crystal; symmetry; system; theory; remark; (+1/0) level relative to the valence band maximum [eV]
aluminium vanadate (AlVO₄); P1̄, triclinic; molybdenum substitutional on vanadium (Mo_V); ML-r²SCAN with HSE06 band edges; further charges may be stable; 3.70
RaBi₂B₄O₁₀; P2₁/c, monoclinic; native oxygen interstitial (Oᵢ); ML-hybrid DFT (HSE06); further charges may be stable; 0.85
RbCaIrH₆; F4̄3m, cubic; iridium vacancy defect (VIr); ML-hybrid DFT (HSE06); further charges may be stable; 2.98
Ra₂NbN₃; P2₁/c, monoclinic; nitrogen vacancy defect (VN); ML-DD-RSH-CAM; further charges may be stable; 2.71
YBiO₄; P2/c, monoclinic; tungsten substitutional on bismuth (WBi); ML-hybrid DFT (HSE06); further charges may be stable; 2.19
bismuth selenite (Bi₂(SeO₃)₃); P2₁/c, monoclinic; bromine substitutional on oxygen (BrO); ML-hybrid DFT (HSE06); further charges may be stable; 2.49
Cu2WS4; I-42m; F on S's site; ML-hybrid DFT (HSE06); further charges may be stable; 1.25
Mg₈B₅N₁₀Cl; Imma, orthorhombic; boron vacancy defect (VB); ML-hybrid DFT (HSE06); further charges may be stable; 2.70
BZO (BaZrO₃); Pm3̄m, cubic; nitrogen substitutional on oxygen (NO); ML-hybrid DFT (HSE06); further charges may be stable; 1.58
W₂O₃(PO₄)₂; Pnma, orthorhombic; hydrogen interstitial (Hᵢ); ML-r²SCAN with HSE06 band edges; further charges may be stable; 3.17
Y₆TeO₁₂; R3̄, rhombohedral; hydrogen interstitial (Hᵢ); ML-DD-RSH-CAM; further charges may be stable; 4.66
Y₄Tm₂TiBr₂Cl₄O₈; P1, triclinic; carbon substitutional on oxygen (CO); ML-DD-RSH-CAM; "further charges may be stable; 4f levels left out"; 3.44
ordered W₀.₅Mo₀.₅Se₂; Cmm2, orthorhombic; manganese substitutional on molybdenum (MnMo); ML-r²SCAN+rVV10 with HSE06 band edges; further charges may be stable; 0.26
HfZr3O8; P1; V on Zr's site; ML-r²SCAN with HSE06 band edges; further charges may be stable; 2.19
Na3BP2; P21/c; Ti on P's site; ML-hybrid DFT (HSE06); further charges may be stable; 0.63
copper gallium oxide (CuGaO₂); R3̄m, rhombohedral; fluorine substitutional on oxygen (FO); ML-hybrid DFT (HSE06); further charges may be stable; 2.38
ZnBe₄Te₅; P4₂/mmc, tetragonal; tellurium antisite on the beryllium site (TeBe); ML-hybrid DFT (HSE06); further charges may be stable; 0.38
CaMoO4; I41/a; Cl on O's site; ML-hybrid DFT (HSE06); further charges may be stable; 3.24
zinc sulphide (ZnS); R3m, rhombohedral; neodymium substitutional on zinc (NdZn); ML-r²SCAN with HSE06 band edges; "further charges may be stable; 4f levels left out"; 3.32
GeTi₃O₈; P1, triclinic; native oxygen interstitial (Oᵢ); ML-r²SCAN with HSE06 band edges; further charges may be stable; 1.51
KTmS₂; R3̄m, rhombohedral; chlorine substitutional on sulfur (ClS); ML-r²SCAN+rVV10 with HSE06 band edges; "further charges may be stable; 4f levels left out"; 3.21
Sr₂RhTaO₆; I4/m, tetragonal; vanadium substitutional on rhodium; ML-r²SCAN with HSE06 band edges; further charges may be stable; 1.61
Ra6SnNb4O18; R-3m; Si on Sn's site; ML-r²SCAN with HSE06 band edges; further charges may be stable; 0.99